{"compound": "monoclinic Sr6Mg9Se10S5", "space_group": "P2_1/c", "system": "temperature: 300", "method": "ML-r2SCAN+rVV10", "directionally averaged lattice thermal conductivity κ_l at 300 K for a monoisotopic composition (Peierls–Boltzmann equation, r2SCAN) [W/m·K]": 1.69}
{"compound": "tetragonal MnTi2O6", "space_group": "I4_1md", "system": "calculated at 300 K", "method": "ML-r2SCAN+U", "κ_lat without phonon-isotope scattering [W/m·K]": 7.9}
{"compound": "monoclinic Ca3Se2S", "space_group": "Cc", "method": "ML-r²SCAN", "directionally averaged lattice thermal conductivity κ_l at 300 K for a monoisotopic composition (Peierls–Boltzmann equation, r2SCAN) [W/m·K]": 3.4}
{"compound": "K2NpS3", "space_group": "C2/m", "method": "ML-r2SCAN+rVV10", "directionally averaged lattice thermal conductivity κ_l at 300 K for a monoisotopic composition (Peierls–Boltzmann equation, r2SCAN) [W/m·K]": 2.83}